Machine-learning estimates for materials that may not exist

ML-r²SCAN+rVV10 gives monoclinic In₂K₂Te₃ (C2/m) a distance to the next valence band of 0.560 eV. ML-r2SCAN gives tetragonal Ga₂CuIr₄Cr (P4/mmm) an elastic constant (C13) of 215 GPa.